# Surrogate-model predictions for possibly hypothetical materials (not simulated directly)

Within ML-r²SCAN, Y8MgGa2Cu3O13 (P-1) is found to have a 66 component of the elastic stiffness tensor in Voigt notation of 57 GPa.
A neutral S vacancy in CdLi2S4Sn (Pmn21) was studied in ML-r2SCAN+rVV10, where its vacancy-induced Δμ_tot equals 0.00 Bohr magnetons.